Estimates for ideal, clean interfaces

* La10Si8O3 (10-10)/Ti3Al (10-10): surrogate r2SCAN+rVV10 work of separation 2.82 J m⁻²
* film of Fe (110) on γ-LiAlO2-structured LiAlO2 (100): surrogate r2SCAN+rVV10 (remark: this method failed a lab check: a work of adhesion's change between two substrates) work of separation 0.94 J m⁻²
* Pnma TiSi(110) on C2/c Pd5B2(100): surrogate r2SCAN+rVV10 work of separation 3.19 J m⁻²
* LiGa (100)/LuPd (100): surrogate r2SCAN+rVV10 work of separation 2.17 J m⁻²
* I41/amd Zr9S2(001) on Fm-3m GeTe(100): surrogate r2SCAN+rVV10 (remark: this method failed a lab check: work of separation) work of separation 2.77 J m⁻²
* ScSi (111)/CuAlSe2 (101): surrogate r2SCAN+rVV10 (remark: this method failed a lab check: work of separation) work of separation 1.11 J m⁻²
* MgO (100)/Cu2CdGeSe4 (001): surrogate r2SCAN+rVV10 work of separation 0.52 J m⁻²
* film of Ce (001) on Mg-ended aluminium diboride-structured MgB2 (0001): surrogate r2SCAN+rVV10 (remark: this method has passed no lab check, and failed one on pairs that react) work of separation 1.88 J m⁻²
* P63/m Si3N4(10-10) on Cmc21 Sr2Nb2O7(010): surrogate r2SCAN+rVV10 work of separation 1.71 J m⁻²
* BaTi2O5 (10-1)/Ga2AsP (100) [zincblende (110)]: surrogate r2SCAN+rVV10 work of separation 1.04 J m⁻²
* P63/mmc V2AlC(0001) on P-6m2 WC(10-10): surrogate r2SCAN+rVV10 work of separation 6.39 J m⁻²
* Fm-3m Rh(100) on I4/mcm Ba3SiO5(001): surrogate r2SCAN+rVV10 (remark: this method failed a lab check: work of separation) work of separation 1.32 J m⁻²